{"compound": "TbNi2Al", "space_group": "P63/mmc", "system": "(10-11) surface", "method": "ML-r²SCAN", "surface energy [J/m2]": 1.64}
{"compound": "I-42d CuGaS2(101) on P63/mmc WSe2(0001)", "method": "ML-r²SCAN+rVV10 with HSE06 band edges", "valence offset (film less substrate) [eV]": -0.53}
{"compound": "Zr15TaO32", "space_group": "I222", "method": "ML-HSE06, on the structure from r²SCAN", "electronic permittivity in HSE06": 4.81}
{"compound": "tetragonal Mg₆Nb₂Zn", "space_group": "P4/nmm", "system": "neutral niobium vacancy, Nb-rich", "method": "ML-r²SCAN", "formation energy [eV]": 1.79}
{"compound": "SrZr2O5", "space_group": "Cmcm", "method": "ML-HSE06", "estimated band gap [eV]": 5.55}
{"compound": "orthorhombic MgLu₂S₄", "space_group": "Cmcm", "method": "ML-r²SCAN+U and HSE06", "static dielectric constant": 16.0}
{"compound": "cubic ordered Cd₀.₈₇₅Zn₀.₁₂₅S", "space_group": "F4̄3m", "system": "sulfur interstitial migration, path: the easiest", "method": "ML-HSE06 on a learned potential's paths", "migration barrier [eV]": 0.59}
{"compound": "monoclinic Rb₂Pb₂USe₆", "space_group": "C2/m", "method": "ML-r²SCAN and r²SCAN+rVV10", "static dielectric constant": 18.9}
{"compound": "R3̄m Sb₂Te₃(0001)/R3̄m Cs₂O(101̄4)", "method": "ML-r²SCAN+rVV10 with HSE06 band edges", "valence offset (film less substrate) [eV]": 0.07}
{"compound": "amorphous Si62Pt32Ba6 oxide", "method": "ML-r²SCAN with HSE06's shift", "remark": "a learned potential made the glass; this method failed a lab check", "estimated Tauc gap [eV]": 4.35}
{"compound": "monoclinic Na₂Sr₄Nb₂SnO₁₂", "space_group": "Pm", "method": "ML-r²SCAN+U", "estimated band gap [eV]": 3.68}
{"compound": "Pnma Bi₂S₃(100) on top of Pbcn BiVO₄(010)", "method": "ML-r²SCAN+rVV10", "remark": "this method failed a lab check", "work of separation [J/m²]": 0.36}
{"compound": "monoclinic Ca₃B₂O₆", "space_group": "C2/c", "method": "ML-r²SCAN", "remark": "without LO-TO splitting", "highest zone-center phonon frequency [cm-1]": 1325}
{"compound": "orthorhombic GeTe", "space_group": "Pnma", "system": "neutral tellurium vacancy, Te-rich", "method": "ML-r²SCAN+rVV10", "formation energy [eV]": 1.86}
{"compound": "monoclinic KCo₂Cr₃Te₈", "space_group": "C2/m", "method": "ML-r²SCAN", "estimated band gap [eV]": 0.00}
{"compound": "BiAl0.5Sc0.5O3/SrHf0.25Ge0.75O3 on La0.5Bi0.5AlO3(001)", "method": "an ML model of a dielectric-dependent hybrid + spin-orbit coupling", "remark": "this method failed a lab check", "hole barrier from the first layer into the second [eV]": 1.26}
{"compound": "ZrN/AlP(110) interface", "method": "ML-r²SCAN", "interface energy [J/m²]": 1.66}
{"compound": "tetragonal La₂RhAuC", "space_group": "P4mm", "method": "ML-r²SCAN", "formation energy [eV/atom]": -0.62}
{"compound": "orthorhombic BaGe₂O₅", "space_group": "Pnma", "method": "ML-HSE06", "electronic permittivity": 2.99}
{"compound": "Ag₃Sb/GaN(0001) interface", "method": "ML-r²SCAN with HSE06 band edges", "remark": "this method failed a lab check", "electron barrier [eV]": 0.71}
{"compound": "amorphous Ba55Zr45 oxide", "method": "ML-r²SCAN", "remark": "a learned potential made the glass", "static dielectric constant": 17.1}
{"compound": "Na2Si2AgGe4I15", "space_group": "C2", "method": "ML-r²SCAN+rVV10", "remark": "without LO-TO splitting", "highest zone-center phonon frequency [cm-1]": 288}
{"compound": "amorphous germanium-arsenic-selenium-sulfur (24 at.% Ge, 20 at.% As, 12 at.% Se and 44 at.% S)", "method": "ML-r²SCAN+D3", "remark": "a learned potential made the glass", "formation energy [eV/atom]": -0.16}
{"compound": "orthorhombic PdO₂ (110)", "space_group": "Pbcn", "system": "from the bulk band edges", "method": "ML-HSE06", "ionization energy [eV]": 8.51}
{"compound": "Sr2Rh4GaSn3", "space_group": "P-4m2", "method": "ML-r²SCAN", "estimated band gap [eV]": 0.00}
{"compound": "1T-TaS₂–monolayer MoTe₂ interface", "method": "ML-r²SCAN+rVV10", "unrelaxed work of separation [J/m²]": 0.34}
{"compound": "Ca2Y2Pd3", "space_group": "R-3m", "method": "ML-r²SCAN", "plasma frequency [eV]": 3.50}
{"compound": "amorphous silver-antimony-selenium-sulfur (27 at.% Ag, 51 at.% Sb, 16 at.% Se and 6 at.% S)", "method": "ML-r²SCAN+rVV10", "remark": "a learned potential made the glass", "density [g/cm³]": 6.66}
{"compound": "monoclinic LiFe₂Co₅Ni₄Ir", "space_group": "C2/m", "method": "ML-HSE06", "estimated band gap [eV]": 0.00}
{"compound": "tetragonal Ba₃Tl₁₂Se₁₄S₇", "space_group": "P42₁2", "method": "ML-r²SCAN+rVV10", "hole mass [m_e]": 1.40}
{"compound": "P21/c Mg3P2O8(011) on Pnma CaMnO3(010)", "method": "ML-r²SCAN+rVV10 with HSE06 band edges", "valence offset (film less substrate) [eV]": -0.66}
{"compound": "monoclinic ordered Na₃Mg₁.₅Zn₀.₅H₇", "space_group": "P2₁", "method": "ML-r²SCAN", "mean electron effective mass [m_e]": 0.66}